Estimated by a model fitted to DFT

α-Al2O3, Fe on Al's site next to interstitial F / ML-estimated HSE06 (remark: shallow levels aren't counted) / position of the 0/-1 level above the VBM 2.13 eV
monoclinic HfO2 [P21/c], nearest-neighbour configuration of an extra Mn atom between lattice sites and Ba occupying one Hf site / ML-HSE06 (remark: shallow levels aren't counted) / transition level above valence band (0/-1) 3.27 eV
wurtzite AlN [P63mc], oxygen interstitial beside silicon in place of one aluminum atom / estimated HSE06 (remark: shallow levels aren't counted) / transition level above valence band (+1/-1) 2.64 eV
h-BN [P63/mmc], nearest-neighbor pair of interstitial Na and a Mn atom occupying a B site / ML-predicted HSE06 (remark: shallow levels aren't counted) / +1/0 ionization level above the VBM 1.99 eV
InGaZnO4 [P2/m], complex of the Ga vacancy and an O interstitial, an ordered alloy / surrogate HSE06 (remark: shallow levels aren't counted) / +1/-1 charge-state transition energy above the VBM 1.38 eV
CuAu-type InGaAs2, Re_Ga-Be_i pair, an ordered alloy / ML-HSE06 (remark: shallow levels aren't counted) / position of the +2/+1 level above the VBM 0.52 eV
zinc-blende GaP, complex of F on the P site and a Mn atom at an interstitial site / ML-estimated HSE06 (remark: shallow levels aren't counted) / E(+1/0) − E_VBM 1.22 eV
rutile TiO2, nearest-neighbour configuration of Mn at a site normally held by Ti and the Hf_Ti substitutional defect / estimated HSE06 (remark: shallow levels aren't counted) / energy of the +1/0 transition above the valence band top 0.79 eV
bixbyite Y2O3, Fe-on-Y substitution next to one Zn atom in place of a host Y atom / estimated HSE06 (remark: shallow levels aren't counted) / -2/-3 level, VBM-referenced 5.47 eV
hafnon, HfSiO4, nearest-neighbour pair of a vacant Si site and the La_Hf substitutional defect / ML-estimated HSE06 (remark: shallow levels aren't counted) / position of the -2/-5 level above the VBM 3.51 eV
Si2N2O [Cmc21], one Fe atom in place of a host Si atom in the first coordination shell of Te on the N sublattice / ML-HSE06 (remark: shallow levels aren't counted) / transition level above valence band (+2/+1) 0.44 eV
c-Si, pair made of substitutional vanadium and substitutional Ag / ML-predicted HSE06 hybrid DFT (remark: shallow levels aren't counted) / transition level above valence band (+1/0) 0.18 eV
4H-SiC, complex of a Pt atom occupying a Si site and Ru at a C site / ML-estimated HSE06 (remark: shallow levels aren't counted) / +1/0 level, VBM-referenced 1.68 eV
β-Si3N4, nearest-neighbour pair of Sn occupying one Si site and In on the Si sublattice / surrogate HSE06 (remark: shallow levels aren't counted) / +1/0 charge-state transition energy above the VBM 0.04 eV
monoclinic ZrO2 [P21/c], nearest-neighbor pair of Mg in place of one Zr atom and Ba in place of one Zr atom / surrogate HSE06 (remark: shallow levels aren't counted) / 0/-2 ionization level above the VBM 1.4 eV
alpha-SnO [P4/nmm], interstitial Na next to interstitial vanadium (V, which isn't a vacancy) / ML-HSE (remark: shallow levels aren't counted) / trap level Et − Ev (3+/4+) 0.19 eV
wurtzite GaN, P_Ga-Fe_i complex / ML-HSE06 (remark: shallow levels aren't counted) / transition level above valence band (+1/0) 2.71 eV
zinc-blende InP, P at a site normally held by In with a single Na atom replacing In as its nearest neighbour / ML-predicted HSE06 (remark: shallow levels aren't counted) / (+1/0) level measured from the valence band maximum 0.05 eV